# Machine-learning estimates for known or invented materials

Q: What does ML-r2SCAN give for Ba2CaSn7B2 in No. 166?
A: The elastic constant (C11) is 84 GPa.

Task: estimate the ML-r2SCAN result for ZrAsO4F in C2/m.
Answer: elastic constant (C11) 235 GPa

Task: estimate the ML-r2SCAN result for ScRuIrTa in Pmmm.
Answer: elastic constant (C11) 322 GPa

Task: estimate the ML-r2SCAN result for Ni5AlSe in No. 123.
Answer: elastic constant (C11) 237 GPa

Q: What does ML-r2SCAN give for La2Cd6Sn3 in P-62m?
A: The elastic constant (C11) is 95 GPa.

Q: What does ML-r2SCAN give for Sc8C3PS4 in No. 166?
A: The elastic constant (C11) is 246 GPa.

Task: estimate the ML-r2SCAN result for Sc4Ge2O in I4/mmm.
Answer: elastic constant (C11) 216 GPa

Q: What does ML-r2SCAN+rVV10 give for S11H13N3O9Mg in No. 2?
A: The elastic constant (C11) is 30 GPa.

Task: estimate the ML-r2SCAN result for La24YZrIn8 in P4/mmm.
Answer: elastic constant (C11) 59 GPa

Q: What does ML-r2SCAN give for SrPdGe2Fe in No. 107?
A: The elastic constant (C11) is 134 GPa.

Q: What does ML-r2SCAN give for Cu2Au6Ge in C2/m?
A: The elastic constant (C11) is 167 GPa.

Task: estimate the ML-r2SCAN result for Ca6Rh5 in No. 71.
Answer: elastic constant (C11) 96 GPa